Learned estimates of DFT results for materials that may not exist.

At the ML-r2SCAN+rVV10 with HSE06 band edges level, the titanium dioxide (112) [I4_1/amd]/copper vanadium selenide (100) heterojunction shows a valence band offset E_v(film) − E_v(substrate) of -2.85 eV.

According to ML-r2SCAN+rVV10 with HSE06 band edges, Fd-3m Ag2MoO4(110) on I-42d CuInS2(110) has a valence band offset E_v(film) − E_v(substrate) of -1.07 eV.

According to ML-r2SCAN+rVV10 with HSE06 band edges, the SrN2O6(111)/aluminum carbide (0001) heterojunction has a valence band offset E_v(film) − E_v(substrate) of -4.84 eV.

At the ML-r2SCAN+rVV10 with HSE06 band edges level, the AlInP2(100) [zincblende (110)]/bismuth oxyselenide (103) heterojunction, coincidence cell 2 shows a valence band offset E_v(film) − E_v(substrate) of 0.37 eV.

At the ML-r2SCAN+rVV10 with HSE06 band edges level, the germanium selenide (100)/AlInAs2(100) [zincblende (110)] heterojunction shows a valence band offset E_v(film) − E_v(substrate) of 0.12 eV.

According to ML-r2SCAN+rVV10 with HSE06 band edges, the indium niobate (010)/barium stannate (100) heterojunction has a valence band offset E_v(film) − E_v(substrate) of -0.63 eV.

According to ML-r2SCAN+rVV10 with HSE06 band edges, the ZnO2H2(001)/Ba3GeO(010) heterojunction has a valence band offset E_v(film) − E_v(substrate) of -4.41 eV.

At the ML-r2SCAN+rVV10 with HSE06 band edges level, the RbLuS2(0001)/indium monosulfide (010) heterojunction shows a valence band offset E_v(film) − E_v(substrate) of 1.65 eV.

At the ML-r2SCAN+rVV10 with HSE06 band edges level, the barium oxide (100)/Cu2HgSiTe4(001) heterojunction shows a valence band offset E_v(film) − E_v(substrate) of -1.35 eV.

According to ML-r2SCAN+rVV10 with HSE06 band edges, C2/c LaNbO4(010) on P21/c TaON(100) has a valence band offset E_v(film) − E_v(substrate) of -1.38 eV.

At the ML-r2SCAN+rVV10 with HSE06 band edges level, the sodium chloride (100)/CaPtO3(010) heterojunction shows a valence band offset E_v(film) − E_v(substrate) of -2.16 eV.

According to ML-r2SCAN+rVV10 with HSE06 band edges, the Li2AgSb(110)/germanium selenide (100) heterojunction, coincidence cell 2 has a valence band offset E_v(film) − E_v(substrate) of 1.28 eV.